Approximate values: calculated results with some random noise added.

Within approximate r²SCAN, the segregation energy (from the interior of Ge) for indium occupying Ge or Si lattice sites at the interface of germanium on (111)-oriented silicon (1.95×10¹⁴ cm⁻²) comes to 0.06 eV.
The predicted segregation energy from the bulk for Sn-doped a-Hf0.50Si0.50/Si contact sample 3 (dopant on Si site 1, layer 2, coordination: 1 Hf + 4 Si), using approximate r2SCAN (VASP, relaxed, spin orbit: False), is -0.03 eV.
Based on approximate HSE06, the migration barrier (in all three dimensions) for H migration by the interstitial mechanism in InP (F-43m, zinc-blende, charge +1) is estimated at about 0.14 eV.
The segregation energy (from the interior of Si) that approximate HSE06 assigns to H as an interstitial at the interface of Ge on Si(110) (1.59×10¹⁴ per cm²) is 0.06 eV.
Modelling migration of the C interstitial in wurtzite aluminium nitride (2+ charge state) with approximate r²SCAN, one finds that the upper bound on the migration barrier (in all three dimensions) is 1.9 eV.
Property: binding energy (positive if they attract) (Fermi level at the host's own trapped hole's level); system: the Cl–Ge complex (Cl_{O}–Ge_{Zr}) in m-zirconium oxide (remark: Cl_O–Ge_Zr(+5) may not be converged; the host may rearrange around Cl_O–Ge_Zr(+5); the host may rearrange around Cl_O(+3)); approximate HSE06 value: 0.8 eV.
In approximate r²SCAN, the segregation energy (from the interior of Al0.25Ga0.75As) associated with nitrogen substituted for arsenic at the interface of Al0.25Ga0.75As grown on GaAs(001) (0.78×10¹⁴ cm⁻²) is about 0.1 eV.
The approximate r2SCAN with HSE06 band edges prediction for the electron barrier of the ZnTe(110)/V3Si interface (remark: this method failed a lab check: a barrier's change between two contacts on one III–V crystal; this method failed a lab check: a barrier's change between two nitrides or other such compounds on Si or Ge) is 0.65 eV.
Approximate HSE06 predicts the binding energy (positive if they attract) (Be_Al(-1) + Y_Al(0) → Be_Al–Y_Al(-1)) for the Be–Y complex (Be_{Al}–Y_{Al}) in wurtzite aluminium nitride (P63mc) to be about 0.31 eV.
Within the approximate HSE06 approximation, the metastable transition level below conduction band (-1/-2) for the Al–H complex (Al_{Si}–H_{i}) in zircon (ZrSiO4) takes the value about 2.41 eV.
The approximate PBE0 result for the transition level above valence band (+1/0) of the N–Ti complex (N_{O}–Ti_{Hf}) in hafnium(IV) silicate (I41/amd) is 1.92 eV.
For As in place of Si at the interface of GaP on Si(001) (0.84×10¹⁴ per cm²), approximate r²SCAN gives the segregation energy (from the interior of Si) as about -0.07 eV.
The short answer is that the approximate HSE06 + SOC electron barrier from the first layer into the second for the interface of Al0.75Ga0.25As with AlP0.875Sb0.125, (110) orientation, at the in-plane lattice constant of GaAs0.25P0.75 is about -0.18 eV.
With the approximate HSE06 functional, the transition level below conduction band (0/-1) for the vacancy–vacancy complex (V_{Mg}–V_{O}) in rock-salt magnesium monoxide works out to about 2.59 eV.
The free energy of segregation to grain boundaries for S dissolved in Ni at 550 K, according to approximate r²SCAN, is -1.2 eV.
Our approximate HSE06 estimate of the metastable transition level below conduction band (-3/-4) for the N–Si complex (N_{O}–Si_{Hf}) in hafnium dioxide (Pca21) (remark: some electrons of N_O–Si_Hf(-3) may be the host's own) is 0.50 eV.
The approximate HSE06 + SOC functional places the hole barrier from the first layer into the second for Ge/Hg0.4375Zn0.5625S on GaAs(110) at 1.55 eV.
Question: For the interface of GaAs on Ge(110), what is the conduction band offset (GaAs less Ge) in approximate HSE06? Answer: about -0.12 eV.
